- LiNbO3 (R3c), N on O's site: ML-HSE06 hybrid DFT (remark: further charges may be stable) transition level above valence band (+1/0) 2.13 eV
- LaAs3O9 (Cmcm): ML-r²SCAN+U (remark: without LO-TO splitting) top optical phonon 902 cm⁻¹
- TiYO3 (Pnma), (0 1 0) face: ML-r²SCAN+U surface energy 1.58 J/m²
- Sc2SiS (R-3m), neutral S vacancy, S-rich: ML-r²SCAN+rVV10 defect formation energy 4.95 eV
- a-Bi0.42Te0.58: ML-r²SCAN+D3 (remark: a learned potential made the glass) estimated gap without tail states 1.16 eV
- azane (NH3) (P63mc), (10-13) face: ML-r²SCAN+rVV10 surface energy 0.31 J/m²
- TiCu15Al4 (P4/mmm), (115) surface: an ML model of the study of adsorption in HSE06 (starting from r²SCAN's structures) adsorption energy of H by HSE06 -0.62 eV
- Co3MnMgGe (P63mc), (11-20) face: ML-r²SCAN+rVV10 surface energy 2.03 J/m²